These calculated values have been blurred a little, so none is exact

monoclinic HfO2 (space group P21/c), Mg on Hf's site next to Sr on Hf's site
functional: approximate HSE06
remark: the host may rearrange around Mg_Hf–Sr_Hf(+1); a lower state of Mg_Hf–Sr_Hf(+1) may be missing; the host may rearrange around Mg_Hf–Sr_Hf(0)
transition level above valence band (+1/0): 0.73 eV

rutile titanium(IV) oxide, Pd hopping between interstitial positions, doubly positive
functional: approximate r²SCAN
migration barrier (along [0 0 1]): 0.96 eV

diamond-cubic germanium, S-vacancy pair (S_Ge–Vac_Ge)
functional: approximate HSE06
binding energy (positive if they attract) (S_Ge(+1) + v_Ge(-1) → S_Ge–v_Ge(0)): 2.02 eV

wurtzite ZnO (space group P63mc), N on O's site
functional: approximate HSE06
transition level below conduction band (0/-1): 1.03 eV